Estimates for ideal, clean interfaces

SrZn2P2(10-11) covered by Cr5B3(112)
functional: ML-r2SCAN+rVV10
remark: this method failed a lab check: work of separation
work of separation: 2.2 J/m²

P6/mmm ThIr5(10-10) on P-3m1 CaZn2As2(10-11)
functional: ML-r2SCAN+rVV10
remark: this method failed a lab check: work of separation
work of separation: 2 J/m²

ZrIr3(100) covered by In(101)
functional: ML-r2SCAN+rVV10
work of separation: 3.7 J/m²

Ti3AlC(100) covered by TmAu(111)
functional: ML-r2SCAN+rVV10
work of separation: 2.7 J/m²

hexagonal MoS2(0001) covered by YRh2(111)
functional: ML-r2SCAN+rVV10
remark: this method failed a lab check: work of separation
work of separation: 1.9 J/m²

Bi2O2Te(103) covered by Au(110)
functional: ML-r2SCAN+rVV10
remark: this method failed a lab check: work of separation
work of separation: 1.2 J/m²

GaSb(110) covered by ZrCoBi(110)
functional: ML-r2SCAN+rVV10
work of separation: 2.2 J/m²

cubic C(110) covered by Hf2Si(101)
functional: ML-r2SCAN+rVV10
remark: this method failed a lab check: work of separation
work of separation: 4.5 J/m²

Y-ended YB2(11−21) (aluminium diboride type)/Os(0001) interface
functional: ML-r2SCAN+rVV10
remark: this method has passed no lab check, and failed one on pairs that react
work of separation: 2.8 J/m²

TaN(11-20) (P-62m) covered by MgAu(100)
functional: ML-r2SCAN+rVV10
work of separation: 2.4 J/m²

NdB6(111) covered by PaIr3(111)
functional: ML-r2SCAN+rVV10
work of separation: 3.9 J/m²

Ti2AlN(10-10) covered by LiGa(110)
functional: ML-r2SCAN+rVV10
work of separation: 1.4 J/m²

AlP(110) covered by ScAuSn(110)
functional: ML-r2SCAN+rVV10
work of separation: 1.5 J/m²

Im-3m Mo(111) on R-3m KDyS2(10-14)
functional: ML-r2SCAN+rVV10
remark: this method failed a lab check: work of separation
work of separation: 1.6 J/m²

Zr5Te4(100) covered by Nb3Sn(110)
functional: ML-r2SCAN+rVV10
work of separation: 2 J/m²

Ga2Se3(010) covered by Ni3Sn4(001)
functional: ML-r2SCAN+rVV10
remark: this method failed a lab check: work of separation
work of separation: 1 J/m²

V-ended V3Si(001) (A15 type)/Ga(010) interface
functional: ML-r2SCAN+rVV10
remark: this method has passed no lab check, and failed one on pairs that react
work of separation: 3.5 J/m²

Ni3Sn4(100) covered by WC(10-10)
functional: ML-r2SCAN+rVV10
work of separation: 3.4 J/m²

WC(10-10) covered by YCu5(11-21)
functional: ML-r2SCAN+rVV10
work of separation: 3.9 J/m²

PtCoO2(01-12) covered by NiGe(101)
functional: ML-r2SCAN+rVV10
work of separation: 2.3 J/m²

I4/mcm Ta2Ni(110) on Pm-3m LaMg(111)
functional: ML-r2SCAN+rVV10
work of separation: 3.1 J/m²

InF3(0001) covered by Ca3VN3(010)
functional: ML-r2SCAN+rVV10
work of separation: 2 J/m²

NiPS3(001) covered by MnSb(10-10)
functional: ML-r2SCAN+rVV10
remark: this method failed a lab check: work of separation
work of separation: 0.4 J/m²

Rb2Se(111) covered by ScRh3(111)
functional: ML-r2SCAN+rVV10
remark: this method failed a lab check: work of separation
work of separation: 0.9 J/m²